{"formula": "Zn (0001)/single-layer WSSe (S side down)", "xc": "ML-r2SCAN+rVV10 with HSE06 band edges", "remark": "this method failed a lab check", "Schottky barrier height for electrons [eV]": 0.37}
{"formula": "graphite/single-layer WSSe (Se side down)", "xc": "ML-r2SCAN+rVV10 with HSE06 band edges", "remark": "this method failed a lab check", "Schottky barrier height for electrons [eV]": 1.21}
{"formula": "graphite/single-layer MoTe2", "xc": "ML-r2SCAN+rVV10 with HSE06 band edges", "remark": "this method failed a lab check", "Schottky barrier height for electrons [eV]": 0.85}
{"formula": "Re (10-10)/single-layer ZrS2", "xc": "ML-r2SCAN+rVV10 with HSE06 band edges", "remark": "this method failed a lab check", "Schottky barrier height for electrons [eV]": 0.69}
{"formula": "monolayer PdSe2 on CoSi2(111)", "xc": "ML-r2SCAN+rVV10 with HSE06 band edges", "remark": "this method failed a lab check", "Schottky barrier height for electrons [eV]": 1.02}
{"formula": "monolayer WSSe (S side down) on PtTe", "xc": "ML-r2SCAN+rVV10 with HSE06 band edges", "remark": "this method failed a lab check", "Schottky barrier height for electrons [eV]": 0.82}
{"formula": "monolayer GeSe on Cu3Au(111)", "xc": "ML-r2SCAN+rVV10 with HSE06 band edges", "remark": "this method failed a lab check", "Schottky barrier height for electrons [eV]": 1.00}
{"formula": "TiN (110)/single-layer SnS", "xc": "ML-r2SCAN+rVV10 with HSE06 band edges", "remark": "this method failed a lab check", "Schottky barrier height for electrons [eV]": 1.05}
{"formula": "V (110)/single-layer PtS2", "xc": "ML-r2SCAN+rVV10 with HSE06 band edges", "remark": "this method failed a lab check", "Schottky barrier height for electrons [eV]": 1.86}
{"formula": "monolayer PtSe2 on TiN(100)", "xc": "ML-r2SCAN+rVV10 with HSE06 band edges", "remark": "this method failed a lab check", "Schottky barrier height for electrons [eV]": 0.49}
{"formula": "TiSe2/single-layer WSi2N4", "xc": "ML-r2SCAN+rVV10 with HSE06 band edges", "remark": "this method failed a lab check", "Schottky barrier height for electrons [eV]": 2.32}
{"formula": "HfSiS/single-layer WSSe (S side down)", "xc": "ML-r2SCAN+rVV10 with HSE06 band edges", "remark": "this method failed a lab check", "Schottky barrier height for electrons [eV]": 0.79}